# Machine-learning estimates for possibly hypothetical materials

Crystal  Symmetry  Theory  Fraction of incident sunlight absorbed by an opaque specimen [%]
tetragonal Ca16Si24Ni7Pd  P4/mmm  ML-DFT (r2SCAN)  50.8
trigonal Y2Ag6Al  P-3m1  ML-DFT (r2SCAN)  27.5
monoclinic CsCe12O24  P2/m  ML-DFT (r2SCAN)  82.9
Y6CuIn5  Cmmm  ML-DFT (r2SCAN)  43.6
monoclinic Sc2Ga3Si2  C2/m  ML-DFT (r2SCAN)  38.0
cubic NiRhZnPt  F-43m  ML-DFT (r2SCAN)  34.9
TaAl  Cmmm  ML-DFT (r2SCAN)  38.3
rhombohedral GdPt2Cu  R-3m  ML-DFT (r2SCAN)  39.3